Calculated results with some random noise added

Task: estimate the approximate HSE06 hybrid DFT result for Sc on Hf's site next to Ti on Hf's site in monoclinic HfO2 (P21/c) (remark: the host may rearrange around Sc_Hf–Ti_Hf(+1)).
Answer: (+/0) donor level above the valence band 0.18 eV